Pb(001) on Li3PO4(110) / ML-r2SCAN+rVV10 with HSE06 band edges / n-type Schottky barrier 4.79 eV
a-Se51Ga49 / an ML model of a learned potential / mass density 4.43 g/cm3
Al10ZnSnRh8 [R3m, #160], (11-20) surface / ML-r2SCAN / work function Φ 4.72 eV
Ca2NiMoO6 [P1, #1] / ML-DD-r2SCANH with spin-orbit coupling / estimated energy gap 3.49 eV